Properties predicted by machine learning for possibly hypothetical materials (not calculations).

When amorphous Sn62Si20Ge18 oxide is calculated with ML-r²SCAN+rVV10 (remark: a learned potential made the glass), the mass density (ρ) is 5.25 g cm⁻³.
When Ag2TiF7 in C2/c is calculated with ML-r2SCAN, the G is 21.7 GPa.
When the ZnCdSe (Zn content 56.25%)–In0.0625Al0.625Ga0.3125As0.4375Sb0.5625 heterointerface on GaAs(110) is calculated with ML-HSE06+SOC (remark: this method failed a lab check), the conduction band offset E_c(second layer) − E_c(first layer) is 0.38 eV.
We ran ML-PBEsol on Ag2SbSe in P4/mmm and found that its resistivity ρ at 300 K is 20.3 micro-ohm cm.
We ran ML-r²SCAN with hybrid band edges on Ge with an a-B0.7Ho0.3O1.65 overlayer (remark: a learned potential made the glass; this method failed a lab check; 4f levels left out) and found that its electron tunneling barrier is 3.96 eV.
We ran ML-HSE06 on Ba2CrO4 in Pnma and found that its optical dielectric constant is 3.77.
When a (001)-oriented surface of Mg5P2Te2 in P2_1/m (from the bulk band edges) is calculated with ML-r²SCAN+rVV10, the IP is 4.80 eV.
When a (11-1)-oriented surface of O13Te5Tl2 in P2_1 is calculated with ML-r2SCAN, the IP is 6.43 eV.
When a film of HfO2(111) [Fm-3m] on Ge(110) [Fd-3m] is calculated with ML-r²SCAN+rVV10 with HSE06 band edges, the valence band offset E_v(film) − E_v(substrate) is -3.63 eV.
When Ag7AuZr8 in Pnma is calculated with ML-r²SCAN, from the Fermi surface, the ⟨ħω_p⟩ is 2.75 eV.
When Ge2LaO9Ti3 in Pm-3m is calculated with ML-r2SCAN, the formation energy is -2.69 eV atom⁻¹.
When C7H6BrFO3 in P-1 is calculated with ML-r²SCAN+rVV10 (remark: without LO-TO splitting), the top zone-centre optical mode is 3185 cm-1.